Machine-learning estimates, not calculations

ML-estimated r²SCAN+rVV10 run on Ru (0001)–VN (110) interface (remark: this method has passed no lab check, and failed one on pairs that react) finished: interface separation energy = 4.3 J/m2
ML-estimated r²SCAN+rVV10 run on Cu3TaSe4 (110) with a ZrSi2 (021) overlayer (remark: this method failed a lab check: work of separation) finished: work of separation per unit area = 1.1 J/m2
ML-estimated r²SCAN+rVV10 run on TaSi2 (10-10) with a HfRu (111) overlayer finished: work of separation per unit area = 4.8 J/m2
ML-estimated r²SCAN+rVV10 run on R-3m PdCoO2(0001) on P63/m Si3N4(10-10) (remark: this method failed a lab check: work of separation) finished: work of separation per unit area = 3.9 J/m2
ML-estimated r²SCAN+rVV10 run on hexagonal NbN (10-12) with a CaAg (111) overlayer finished: work of separation per unit area = 3.1 J/m2
ML-estimated r²SCAN+rVV10 run on I4/m Ba2CaWO6(112) on Pm-3m Ca3PN(110) finished: work of separation per unit area = 1 J/m2
ML-estimated r²SCAN+rVV10 run on HfRu (100) with a NiSi2 (110) overlayer finished: work of separation per unit area = 4.3 J/m2
ML-estimated r²SCAN+rVV10 run on AgScO2 (01-12) with a DyH2 (111) overlayer (remark: this method failed a lab check: work of separation) finished: work of separation per unit area = 1.8 J/m2